Estimates for ideal, clean interfaces

| Compound | Functional | Remark | Work of separation per unit area [J m⁻²] |
|---|---|---|---|
| Fm-3m PbTe(100) on P63/mmc InGaO3(10-12) | surrogate r²SCAN+rVV10 | - | 0.67 |
| body-centered tetragonal In(101)/orthorhombic Sr₃P₄(100) | surrogate r²SCAN+rVV10 | this method failed a lab check: work of separation | 1.12 |